Formula  Symmetry  Method  Highest longitudinal phonon frequency at gamma [cm-1]
CuMg$_{2}$AlNi$_{4}$  P2  ML-DFT (r2SCAN)  384
CaGa$_{2}$P$_{2}$O$_{7}$  R32  ML-DFT (r2SCAN)  1153